Surrogate-model predictions

crystal, space group, system, theory, result
4H-SiC, -, F_{Si}-Ru_{Si}, ML-estimated HSE06, "pairing energy (neutral pair from neutral constituents, energy cost of separating the pair) 1.25 eV"
HfSiO4, "I41/amd, #141", Ga_{Si}-Se_{O}, surrogate HSE06, "pairing energy (neutral pair from neutral constituents, energy cost of separating the pair) 2 eV"
CuAu-I ordered InGaAs2, P-4m2, "Ta on In's site next to interstitial Cu, an ordered alloy", surrogate HSE06, "pairing energy (Ta_{In}[2+] + Cu_{i}[+] → (Ta_{In}–Cu_{i})[3+], energy cost of separating the pair) -0.48 eV"
Si, -, Cl_{i}-Na_{i}, ML-predicted HSE06, "pairing energy (Cl_{i}[0] + Na_{i}[+] + e⁻ → (Cl_{i}–Na_{i})[0], energy cost of separating the pair) 0.6 eV"
h-BN, P63/mmc, Be on B's site next to W on B's site, estimated HSE06, "pairing energy (neutral pair from neutral constituents, energy cost of separating the pair) 4.32 eV"
InP, -, Ta_{In}-Li_{i}, ML-estimated HSE06, "pairing energy (Ta_{In}[+] + Li_{i}[+] → (Ta_{In}–Li_{i})[2+], energy cost of separating the pair) -0.26 eV"
diamond-cubic Ge, Fd-3m, N on Ge's site next to Te on Ge's site, estimated HSE06, "pairing energy (Fermi energy at the valence band edge, energy cost of separating the pair) 1.08 eV"
MgO, Fm-3m, As on Mg's site next to F on O's site, surrogate HSE06, "pairing energy (As_{Mg}[-] + F_{O}[+] + 2 e⁻ → (As_{Mg}–F_{O})[2-], energy cost of separating the pair) 1.67 eV"
2H-MoS2, P63/mmc, Zr on Mo's site next to interstitial Na, surrogate HSE06, "pairing energy (Zr_{Mo}[2-] + Na_{i}[+] → (Zr_{Mo}–Na_{i})[-], energy cost of separating the pair) 0.8 eV"
2H-WSe2, "P63/mmc, #194", Sc_{W}-Ti_{W}, ML-predicted HSE06, "pairing energy (neutral pair from neutral constituents, energy cost of separating the pair) 0.63 eV"
baddeleyite-type HfO2, -, Cd_{Hf}-S_{O}, ML-estimated HSE06, "pairing energy (Fermi energy at mid-gap, energy cost of separating the pair) 0.81 eV"
α-quartz SiO2, -, I_{O}-P_{Si}, ML-predicted HSE06, "pairing energy (neutral pair from neutral constituents, energy cost of separating the pair) 3.54 eV"
InGaZnO4, "P2/m, #10", "N_{O}-Cr_{i}, alloy with ordered site occupancy", ML-predicted HSE06, "pairing energy (N_{O}[-] + Cr_{i}[+] → (N_{O}–Cr_{i})[0], energy cost of separating the pair) 0.86 eV"
AlN, -, interstitial H atom complexed with an interstitial vanadium atom, estimated HSE06, "pairing energy (Fermi energy at the valence band edge, energy cost of separating the pair) -1.29 eV"
wurtzite GaN, P63mc, Si on Ga's site next to W on Ga's site, ML-predicted HSE06, "pairing energy (Si_{Ga}[+] + W_{Ga}[2+] → (Si_{Ga}–W_{Ga})[3+], energy cost of separating the pair) -0.86 eV"
theta-Al2O3, -, B_{Al}-C_{O}, ML-estimated HSE06, "pairing energy (B_{Al}[0] + C_{O}[3+] → (B_{Al}–C_{O})[3+], energy cost of separating the pair) 2.07 eV"